| Crystal | Method | Remark | Formation energy [eV/atom] |
|---|---|---|---|
| amorphous Cu–Al–N (57 at.% Cu, 23 at.% Al and 20 at.% N) | ML-r2SCAN | a learned potential made the glass | -0.17 |
| amorphous bismuth germanium silicon oxide (Ge/(Bi+Ge+Si) = 0.14, Si/(Bi+Ge+Si) = 0.06) | ML-r²SCAN+rVV10 | a learned potential made the glass | -1.50 |
| amorphous In–Si–C–Se (18 at.% In, 49 at.% Si, 26 at.% C and 7 at.% Se) | ML-r²SCAN+rVV10 | a learned potential made the glass | 0.04 |
| amorphous phosphorus gallium boron indium oxide (Ga/(P+Ga+B+In) = 0.31, B/(P+Ga+B+In) = 0.15, In/(P+Ga+B+In) = 0.07) | ML-r²SCAN+rVV10 | a learned potential made the glass | -2.31 |